Provenance: each value below was estimated by a machine-learned model emulating the named method, and none was calculated or measured. Some random noise has been added.

Applied to the first-neighbour pair formed by Fe at an interstitial site and the Be-on-Ga substitution in InGaAs2 (P-4m2), surrogate HSE06 gives the binding energy (cost of moving the two defects far apart, all species neutral) as about 1.5 eV.
Surrogate HSE06 puts the defect-pair binding energy (all species neutral, positive for attraction) for a single Ge atom replacing In next to Sb at a site normally held by In in InGaAs2 (P-4m2) at about -0.2 eV.
The relaxed film-substrate work of separation obtained with surrogate r2SCAN for LaAlO3(11-20) (rhombohedral perovskite structure) coated with W(110), with P impurities at 1.4e15 cm⁻² at the boundary (remark: not checked against measurements) is 0.4 J/m2.
We report the surrogate r2SCAN segregation energy (minimum dopant energy over interface sites minus its energy within the semiconductor) for As at a site normally held by Si at the interface that Si(001) forms with amorphous Hf0.6Mg0.4O1.6 (remark: an idealized interface; a learned potential made the glass) as about -0.72 eV.
The surrogate HSE06 prediction for the trap binding energy (last interstitial only, all species neutral, positive if trapped) of the vacancy-centred Mg3V cluster in Ge with one Hf atom in an interstitial position attached is 2.12 eV.
Here the interfacial work of separation (both surfaces relaxed, impurity retained by the one that binds it more strongly) for Ca(111) bonded to FeB-type TiSi(210) with B at an areal density of 2.1 nm^-2 in between (remark: not checked against measurements) is given by surrogate r2SCAN as 2.0 J/m2.
Estimated pair binding energy (energy of the isolated neutral defects minus that of the neutral pair) for one Sr atom in place of a host Si atom adjacent to the Pt_i defect in SiGe, ordered as zinc blende (the real alloy is random) (surrogate HSE06): about 2.7 eV.
For an interstitial F atom bound to the dopant-decorated vacancy C3V in silicon, we find the surrogate HSE06 interstitial detachment energy (cost of moving the added interstitial far from the cluster, all species neutral) to be 3.88 eV.
